Q: What does ML-r2SCAN+U give for triclinic Cu<sub>3</sub>(SeO<sub>3</sub>)<sub>3</sub>·H<sub>2</sub>O (space group P-1)?
A: The bulk modulus is 38.0 GPa.

Task: estimate the ML-r2SCAN+rVV10 with HSE06 band edges result for interstitial H in Ag2CdSnSeS3 (space group Cm) (remark: further charges may be stable).
Answer: transition level above valence band (+1/0) 1.09 eV

Q: What does ML-HSE06 with spin-orbit coupling give for orthorhombic Sb<sub>2</sub>SiS<sub>6</sub> (space group Fdd2)?
A: The estimated band gap is 2.62 eV.

Task: estimate the ML-OFR2 result for cubic Pt<sub>3</sub>Ga (space group Pm-3m).
Answer: formation energy -0.45 eV/atom

Q: What does ML-HSE06 + spin-orbit coupling give for the junction between GaAsSb (25% Sb) and In<sub>0.125</sub>Al<sub>0.8125</sub>Ga<sub>0.0625</sub>As<sub>0.8125</sub>P<sub>0.1875</sub>, strained to InP (001) (remark: this method failed a lab check)?
A: The hole barrier from the first layer into the second is 0.67 eV.

Q: What does ML-r2SCAN+rVV10 give for amorphous zinc hafnium tin oxide (Hf/(Zn+Hf+Sn) = 0.15, Sn/(Zn+Hf+Sn) = 0.06) (remark: a learned potential made the glass)?
A: The Young's modulus is 103 GPa.

Task: estimate the ML model of a dielectric-dependent hybrid + spin-orbit coupling result for the junction between SrSn<sub>0.25</sub>Ti<sub>0.75</sub>O<sub>3</sub> and LaScO<sub>3</sub>, strained to KTaO<sub>3</sub> (001) (remark: this method failed a lab check).
Answer: hole barrier from the first layer into the second 0.01 eV

Q: What does ML-r²SCAN give for AgAl5 (space group Pbam)?
A: The formation energy is 0.02 eV/atom.